Machine-learning estimates, not calculations

SiC [F-43m], N_C + V_C complex, q = 0, 3C | ML-r2SCAN | hopping barrier for long-range diffusion 3.88 eV
theta-Al2O3 [C2/m], interstitial C immediately neighbouring substitutional Zr on the Al site | ML-predicted HSE06 (remark: shallow levels aren't counted) | transition level above valence band (0/-1) 4.3 eV
wurtzite AlN [P63mc], nearest-neighbour pair of one Sr atom in place of a host Al atom and Fe at a site normally held by Al | ML-HSE06 | binding energy (positive if they attract) (Fe_Al(0) + Sr_Al(+1) → Fe_Al–Sr_Al(+1)) 0.46 eV
Si-I, Ba_Si-Na_i complex | ML-predicted HSE06 (remark: shallow levels aren't counted) | transition level above valence band (+2/+1) 0.06 eV
Hf0.5Zr0.5O2 in hafnia's polar orthorhombic form, with Hf and Zr in alternate (001) planes, F_O-I_O complex | ML-predicted HSE06 (remark: shallow levels aren't counted) | +2/0 thermodynamic level (from VBM) 4.65 eV
baddeleyite-type HfO2, Nb on Hf's site next to interstitial C | estimated HSE06 (remark: shallow levels aren't counted) | (+5/+3) level measured from the valence band maximum 2.54 eV
zinc-blende GaAs, Zn in place of one Ga atom paired with a Be_i interstitial | ML-estimated HSE06 | Fermi-level-dependent binding energy at the valence band's top 0.94 eV
CdTe [F-43m], chromium migration by the interstitial mechanism, zinc-blende, charge +1 | estimated r2SCAN | long-range migration barrier 0.55 eV
monoclinic ZrO2 [P21/c], Nb at a Zr site next to a Mn_i interstitial | surrogate HSE06 (remark: shallow levels aren't counted) | transition level below conduction band (0/-1) 0.83 eV
α-quartz SiO2 [P3221], Be_Si-C_Si complex | ML-HSE06 | binding energy associated with Be_Si(-2) + C_Si(0) → Be_Si–C_Si(-2) 0.34 eV
fluorite CeO2, nitrogen replacing an oxygen atom beside beryllium in place of one cerium atom | surrogate HSE06 (remark: shallow levels aren't counted) | ε(+3/+2) referenced to the valence band edge 1.75 eV
Y2O3, diffusing Ar interstitials carrying total charge 0, bixbyite | estimated r2SCAN | diffusion barrier 1.35 eV
ZrSiO4 [I41/amd], vacancy on the Si site beside La in place of one Si atom | ML-predicted HSE06 | neutral binding energy 2.19 eV
zinc-blende GaSb, first-neighbour pair formed by one Ca atom in place of a host Ga atom and substitutional Na on the Ga site | ML-estimated HSE06 (remark: shallow levels aren't counted) | -1/-2 level, VBM-referenced 0.33 eV
bixbyite In2O3, In vacancy and Cl substituting for O on neighbouring sites | ML-estimated HSE06 | binding energy associated with Cl_O(+1) + v_In(-3) → Cl_O–v_In(-2) 2.31 eV
cubic BN, first-neighbour pair formed by La at a site normally held by B and Si occupying one B site | surrogate HSE06 (remark: shallow levels aren't counted) | +2/+1 charge-state transition energy above the VBM 0.37 eV
hexagonal La2O3, C on O's site next to F on O's site | ML-estimated HSE06 | association energy for C_O(-2) + F_O(-1) → C_O–F_O(-3) 0.15 eV
C [Fd-3m], complex of substitutional Pt on the C sublattice and S in place of one C atom | ML-estimated HSE06 (remark: shallow levels aren't counted) | thermodynamic +2/+1 level above the valence band 0.6 eV
anatase (TiO2), nearest-neighbour pair of one P atom in place of a host Ti atom and a single Sb atom replacing Ti | ML-estimated HSE06 (remark: shallow levels aren't counted) | transition level above valence band (+2/0) 3.55 eV
beta-Si3N4 [P63/m], Ta at a Si site beside substitutional Mn on the Si sublattice | ML-estimated HSE06 | stabilization energy of the pair in Mn_Si(-2) + Ta_Si(-1) → Mn_Si–Ta_Si(-3) -0.14 eV
crystalline InGaZnO4, with Ga and Zn ordered in rows, As_O-Mg_In pair | estimated HSE06 | Fermi-level-dependent binding energy at the valence band's top 2.24 eV
β-Ga2O3 [C2/m], extra, interstitial O atom beside a W atom occupying a Ga site | ML-predicted HSE06 | binding energy evaluated at the conduction band's bottom 1.06 eV
litharge-type SnO, Si_Sn-C_i complex | surrogate HSE06 | fixed-charge binding energy (q = +2) 1 eV
hexagonal GaN, Ag on Ga's site next to interstitial O | estimated HSE06 | binding energy at E_F = the conduction band's bottom -0.98 eV
HfSiO4 [I41/amd], complex of Mo on the Si site and interstitial Ni | ML-predicted HSE06 | energy lowering upon pairing, Mo_Si(-2) + Ni_i(0) → Mo_Si–Ni_i(-2) 1.28 eV
ZnTe, 0 state of As_Te with a neighbouring V_Te, zinc-blende | surrogate HSE06 | diffusion barrier 1.76 eV
2H-MoS2 [P63/mmc], substitutional Ti on the Mo site immediately neighbouring the S-on-Mo substitution | ML-estimated HSE06 | binding energy associated with S_Mo(0) + Ti_Mo(0) → S_Mo–Ti_Mo(0) 0.45 eV
zinc-blende InP, V_In defect in the first coordination shell of a single Li interstitial | ML-estimated HSE06 | binding energy (positive if they attract) (between neutral defects) 1.45 eV
ZnO [P63mc], C_O with a neighbouring V_O with charge +2, wurtzite | surrogate HSE06 | migration barrier 1.77 eV